Output of a DFT surrogate for materials that may not exist (not calculations)

With ML-DFT-r2SCAN, we obtain for Sc$_{2}$Co$_{2}$In in Immm an incompressibility of 98 GPa.
Calculations on Rb4Y3BiS8 in Cc with ML-r2SCAN+rVV10 yield an effective hole mass of 1.8 m_0.
Calculations on Cs3P7 in Cm with ML-DFT-r2SCAN yield a static dielectric constant ε$_{0}$ of 7.
With ML-DFT-r2SCAN, we obtain for LiHgRhF$_{6}$ in P-31c an effective hole mass of 10 m_0.
With ML-DFT-r2SCAN, we obtain for Dy$_{5}$Si$_{2}$BO$_{13}$ in Pm a static dielectric constant ε$_{0}$ of 13.
With ML-DFT-HSE06, we obtain for Tl2ZnTiS4 in I-42m an ε$_{∞}$ of 6.8.
Calculations on Gd3Fe2Si3 in Cmcm with ML-DFT-r2SCAN yield a ΔE$_{f}$ of -0.6 eV/atom.
With ML-HSE06+SOC, we obtain for the Hg$_{0.4375}$Mg$_{0.5625}$S/Ge heterojunction, pseudomorphic on Si$_{0.875}$Ge$_{0.125}$(110) (remark: this method failed a lab check) a valence band offset ΔE$_{v}$ (positive if lower in the second layer) of -1.9 eV.